{"formula": "PrNbO4(010) on a BiOF(001) substrate", "xc": "ML-r²SCAN+rVV10", "interfacial dipole shift [eV]": 0.58}
{"formula": "trigonal GeO2(10-11) on an AlF3(11-20) substrate", "xc": "ML-r²SCAN+rVV10", "interfacial dipole shift [eV]": -1.33}